Rough figures, taken from calculations and perturbed at random.

For the indium phosphide/Mg0.875Cd0.125Se heterojunction (substrate: InP(110)), the valence-band edge of InP above that of Cd0.125Mg0.875Se expected from approximate HSE06 + spin-orbit coupling is about 1.32 eV.
Estimated E_seg (bulk → site) for S for Ge in the film (site 6, with 7 Ti and 2 Si as neighbours) at a contact of amorphous Ti0.62(Si,Ge)0.38 on Si0.5Ge0.5, sample 4 (approximate HSE06 (VASP, unrelaxed, k points: 2, spin: True)): about -2.30 eV.
The approximate r²SCAN (Ansatz, unrelaxed) value of the E_seg (bulk → site) for sample 4 of the a-Ti0.50(Si,Ge)0.50/Si0.5Ge0.5 contact stack with Ga in place of Ge in the film (site 3, coordination shell of 4 Ti, 2 Ge and 1 Si) is about -0.4 eV.
Using approximate r²SCAN+rVV10, we find that the work of separation per unit area for the Cu2CdGeTe4(001)/MgSe2(100) interface is about 0.45 J/m².
Result for nitrogen substituted for germanium or silicon at the interface of Ge grown on Si(001) (1.69×10¹⁴ atoms/cm²) (remark: another sort of site lies lower), approximate r²SCAN level, impurity energy in bulk germanium relative to bulk silicon: 0.39 eV.
The approximate r²SCAN+rVV10 with HSE06 band edges functional places the conduction-band edge of Sc2Se3 above that of GaSb for the scandium(III) selenide (001)/gallium antimonide (110) interface at -0.45 eV.
This section concerns the germanium/Hg0.25Zn0.75S0.5Se0.5 heterojunction (substrate: GaAs(110)) (remark: this method failed a lab check: barrier for electrons), whose conduction-band edge of Hg0.25Zn0.75S0.5Se0.5 above that of Ge in approximate HSE06 + spin-orbit coupling is -0.20 eV.
For a complex of the Se vacancy and the Se vacancy in zinc-blende ZnSe, the approximate r²SCAN metastable E(+3/+2) - E_VBM is about -0.1 eV.
The work of separation per unit area that approximate r²SCAN+rVV10 assigns to the FeAl3Si2(001)/indium(110) interface is 1.56 J/m².
This section concerns P on Si's site next to interstitial C in diamond cubic Si (Fd-3m), whose E_CBM - E(0/-1) in approximate HSE is about 0.41 eV.
System: the Pb0.5Sr0.5SnO3/SrTi0.5Sn0.5O3 heterojunction (substrate: Sr0.5Pb0.5SnO3(001)); functional: approximate dielectric-dependent hybrid + spin-orbit coupling; valence-band edge of Sr0.5Pb0.5SnO3 above that of SrSn0.5Ti0.5O3: about 0.8 eV.
In the case of diffusion of Si-site S via Si vacancies in SiC (P6_3mc, No. 186, 4H, q=-2), the energy at the top of the highest solute-atom jump from approximate r²SCAN is about 3.71 eV.
For a system consisting of diffusion of Ca-site Ga via Ca vacancies in CaF2 (Fm-3m, No. 225, fluorite-type, q=-1), the approximate HSE 3D migration energy barrier Em is 1.65 eV.
The Schottky barrier height for holes that approximate r²SCAN with HSE06 band edges assigns to Ti5Ge3 on an AlGaN2(000-1) substrate (remark: this method failed its lab check) is about 1.9 eV.
The energy change on moving the impurity from bulk germanium to the interface obtained with approximate HSE for the Ge/Si0.25Ge0.75(001) heterojunction with an interfacial Ge or Si atom replaced by B (1.59×10¹⁴ atoms/cm²) (remark: the alloy is an ordered stand-in) is about 0.04 eV.
